Learned estimates of DFT results:

ML-DFT-r2SCAN predicts that the interchange of one Hf atom and one Ni atom in C15b HfNi5 (charge: 0) has a formation energy of a pair of neighbouring anti-site defects of 2.0 eV.
ML-DFT-r2SCAN gives the interchange of one Zn atom and one Rh atom in Rh3Zn (C2/m) (charge: 0) a formation energy of a pair of neighbouring anti-site defects of 0.3 eV.
ML-DFT-r2SCAN predicts that the interchange of one Ir atom and one Sc atom in Sc6Ir5Pd (Cmmm) (charge: 0) has a formation energy of a pair of neighbouring anti-site defects of 3.3 eV.
ML-r2SCAN+U gives the interchange of one Ni atom and one Os atom in double perovskite La2NiOsO6 (charge: 0) a formation energy of a pair of neighbouring anti-site defects of 0.8 eV.
ML-DFT-r2SCAN gives the interchange of one Cu atom and one Pd atom in Pd7Cu4Ag (C2/m) (charge: 0) a formation energy of a pair of neighbouring anti-site defects of -0.1 eV.
ML-r2SCAN+rVV10 gives the interchange of one In atom and one Bi atom in InBiS3 (Pnma) (charge: 0) a formation energy of a pair of neighbouring anti-site defects of 1.4 eV.
ML-r2SCAN+U gives the interchange of one Fe atom and one B atom in FeTiB2O6 (P-1) (charge: 0) a formation energy of a pair of neighbouring anti-site defects of 2.0 eV.
ML-DFT-r2SCAN gives the interchange of one Si atom and one Th atom in Th2NiSi2 (C2/m) (charge: 0) a formation energy of a pair of neighbouring anti-site defects of 4.5 eV.
ML-r2SCAN+rVV10 predicts that the interchange of one Hg atom and one Se atom in mercury selenide (F-43m) (charge: 0) has a formation energy of a pair of neighbouring anti-site defects of 2.6 eV.
ML-DFT-r2SCAN predicts that the interchange of one Mg atom and one Al atom in Mg8Al (C2/m) (charge: 0) has a formation energy of a pair of neighbouring anti-site defects of 0.1 eV.
ML-DFT-r2SCAN gives the interchange of one In atom and one Co atom in La4Co3In16 (Cm) (charge: 0) a formation energy of a pair of neighbouring anti-site defects of 1.2 eV.
ML-DFT-r2SCAN predicts that the interchange of one Ti atom and one Co atom in CoTi (Pm-3m) (charge: 0) has a formation energy of a pair of neighbouring anti-site defects of 2.4 eV.
ML-DFT-r2SCAN gives the interchange of one Co atom and one V atom in A15 V3Co (charge: 0) a formation energy of a pair of neighbouring anti-site defects of 1.2 eV.
ML-DFT-r2SCAN gives Ag and Zn on each other's sites in Ca2AgZn (P4/mmm) (charge: 0) a formation energy of a pair of neighbouring anti-site defects of 0.0 eV.
ML-DFT-r2SCAN predicts that the interchange of one Ga atom and one N atom in gallium nitride (P63/mmc) (charge: 0) has a formation energy of a pair of neighbouring anti-site defects of 11.4 eV.
ML-r2SCAN+rVV10 predicts that Te and Zn on each other's sites in Zn4TeSe3 (R3m) (charge: 0) has a formation energy of a pair of neighbouring anti-site defects of 4.9 eV.
ML-DFT-r2SCAN gives the interchange of one Mg atom and one Ga atom in Mg2Zn6GaRh (P4/mmm) (charge: 0) a formation energy of a pair of neighbouring anti-site defects of 0.3 eV.
ML-r2SCAN+rVV10 gives the interchange of one Ir atom and one Sr atom in SrIr2As2 (P3221) (charge: 0) a formation energy of a pair of neighbouring anti-site defects of 5.3 eV.
ML-DFT-r2SCAN predicts that the interchange of one Bi atom and one P atom in bismuth phosphide (P63mc) (charge: 0) has a formation energy of a pair of neighbouring anti-site defects of 0.9 eV.
ML-DFT-r2SCAN gives the interchange of one Y atom and one Ba atom in BaY2TiO6 (P42/n) (charge: 0) a formation energy of a pair of neighbouring anti-site defects of 2.1 eV.
ML-DFT-r2SCAN gives the interchange of one Nb atom and one Au atom in NbAuAl (P-6m2) (charge: 0) a formation energy of a pair of neighbouring anti-site defects of 2.2 eV.
ML-DFT-r2SCAN gives the interchange of one Al atom and one Au atom in Cu3Au3Ga2Al (P-62m) (charge: 0) a formation energy of a pair of neighbouring anti-site defects of 0.4 eV.
ML-DFT-r2SCAN predicts that Ca and As on each other's sites in Ca4As2O9 (P-3c1) (charge: 0) has a formation energy of a pair of neighbouring anti-site defects of 3.3 eV.
ML-DFT-r2SCAN predicts that the interchange of one Pu atom and one Al atom in Pu3Al (P4mm) (charge: 0) has a formation energy of a pair of neighbouring anti-site defects of 1.3 eV.